Task: estimate the ML-r²SCAN result for intermetallic HfTa2W4 (space group R-3m).
Answer: plasma frequency 5.75 eV

Q: What does ML-r2SCAN+D3 give for amorphous As5Ge5Si6Te84 (remark: a learned potential made the glass)?
A: The predicted gap without tail states is 0.95 eV.

Q: What does ML-r²SCAN give for intermetallic La5Co2Al (space group I4/mcm)?
A: The predicted band gap is 0.00 eV.

Task: estimate the ML-r2SCAN, quasi-harmonic to first order result for Nb3BN2 (space group Cmcm).
Answer: mean linear thermal expansion at 300 K by r2SCAN 5.7 10⁻⁶/K

Q: What does an ML model of the study of adsorption in HSE06 (starting from r2SCAN's structures) give for the Ca2MgTi4AgN3(212) surface (space group P4/mmm)?
A: The adsorption energy of N by HSE06 is -2.49 eV.

Q: What does ML-r2SCAN+rVV10 give for BN (0001) (P63/mmc)/MnIr (110) (P4/mmm) (remark: this method failed a lab check)?
A: The work of separation is 0.65 J/m².

Task: estimate the ML-HSE result for Y_Cd in silver cadmium gallium sulfide AgCd2GaS4 (space group I-42m) (remark: further charges may be stable).
Answer: transition level above valence band (+1/0) 2.09 eV

Task: estimate the ML-r²SCAN result for amorphous Si40Mg33Y27 oxynitride with 17% N (remark: a learned potential made the glass).
Answer: formation energy -2.84 eV/atom